Estimates for ideal, clean interfaces

Task: estimate the ML-r2SCAN+rVV10 result for BaSnO3 (100)/Y2Si2O7 (110).
Answer: work of separation (WoS) 1.58 J/m^2

Task: estimate the ML-r2SCAN+rVV10 result for I4/mcm Nb5Si3(101) on Pnnm RuP2(010) (remark: this method failed a lab check: work of separation).
Answer: work of separation (WoS) 3.61 J/m^2

Task: estimate the ML-r2SCAN+rVV10 result for ZrO2 (210) (polar orthorhombic hafnia type) with a Ga (010) overlayer (remark: this method failed a lab check: a work of adhesion's change between two substrates).
Answer: interfacial cleavage energy 0.84 J/m^2

Task: estimate the ML-r2SCAN+rVV10 result for R-3c LaAlO3(10-11) on P63mc BeO(0001)B.
Answer: work of separation (WoS) 1.96 J/m^2

Q: What does ML-r2SCAN+rVV10 give for Ag2SO4 (001)/FeAs2 (010)?
A: The work of separation (WoS) is 1.34 J/m^2.

Task: estimate the ML-r2SCAN+rVV10 result for PtSi (100)/SrO2 (001) (remark: this method failed a lab check: work of separation).
Answer: work of separation (WoS) 3.33 J/m^2

Q: What does ML-r2SCAN+rVV10 give for CrB (111)/PdCoO2 (01-12)?
A: The work of separation (WoS) is 2.78 J/m^2.

Task: estimate the ML-r2SCAN+rVV10 result for TiO (001)/hexagonal GaN (11-20) (remark: this method failed a lab check: work of separation).
Answer: work of separation (WoS) 2.37 J/m^2